Surrogate-model predictions for known or invented materials (not simulated directly)

ML-r²SCAN+rVV10 predicts that Li2Ag7AsSe3S4 (I-42m, no. 121) has an average LTC at 300 K excluding isotope scattering, from r2SCAN Boltzmann transport calculations of 0.35 W/m·K.
ML-r2SCAN predicts that Se2CuN (Cmcm, no. 63) has an average LTC at 300 K excluding isotope scattering, from r2SCAN Boltzmann transport calculations of 2.05 W/m·K.
ML-r²SCAN+rVV10 with HSE06 band edges gives monoclinic Lu2WO6(100) with a cubic Y2O3(110) overlayer a band offset VBM(Y2O3) − VBM(Lu2WO6) of 0.65 eV.
ML-r²SCAN+rVV10 predicts that glassy Ge28In8Se27Te37 (remark: a learned potential made the glass) has an E-modulus of 22.8 GPa.
ML-r²SCAN+rVV10 gives 1L-Bi2Se3 on a Cu(111) electrode an unrelaxed work of separation W_sep of 1.09 J/m^2.
ML-r²SCAN+rVV10 with HSE06 band edges predicts that SiC(110) [F-43m] with a TiSi2-type RuAl2(001) overlayer has a band offset VBM(RuAl2) − VBM(SiC) of 1.92 eV.
ML-r²SCAN+rVV10 predicts that the (010) face of MnAsTe (Immm, no. 71) has a surface energy γ of 0.50 J/m^2.
ML-HSE06 gives Hf3N4 (Fd-3m) an ε_∞ of 7.32.
ML-r²SCAN+rVV10 predicts that glassy Si0.84Al0.12Sr0.04OxNy (N/(N+O) = 0.06) (remark: a learned potential made the glass) has a ΔE_f of -2.87 eV per atom.
ML-r2SCAN gives the (C_H + H_C) defect complex in C5H8O3S2 (P2_1/c, no. 14) (charge: 0) an energy required to interchange two atoms on nearby lattice sites of 1.12 eV.
ML-r²SCAN+rVV10 with HSE06 band edges gives a film of Mg(0001) on Sn-terminated orthorhombic perovskite-type SrSnO3(010) an electron barrier height of -0.09 eV.
ML-r²SCAN+rVV10 gives the (0001) face of Ca3SbScO3 (P6_3/mmc, no. 194) an ionisation energy of 4.26 eV.
ML-r²SCAN+U, with PBEsol+U's ε∞ predicts that CaMnRuF6 (P321) has a static dielectric constant ε_0 of 7.1.
ML-r²SCAN+rVV10 with HSE06 band edges predicts that Fm-3m KCl(110) on Cmc21 K2Se3(110) has a band offset VBM(KCl) − VBM(K2Se3) of -2.71 eV.
ML-r²SCAN+rVV10 gives Rb2AcCeTe4 (P2/m, no. 10) an effective mass of electrons of 32 m_e.
ML-r2SCAN predicts that the (111) face of La4CoSnSb (Cmcm, no. 63) has a surface energy γ of 0.79 J/m^2.